crystalline Mo3AlC4 on amorphous Al2O3 with 4.5 O/nm² between them by ML-r²SCAN (remark: a learned potential made the glass) => unrelaxed work of adhesion 2.33 J/m²
Pd3Sn/Al2O3 by ML-r²SCAN (remark: a learned potential made the glass) => unrelaxed work of adhesion 0.72 J/m²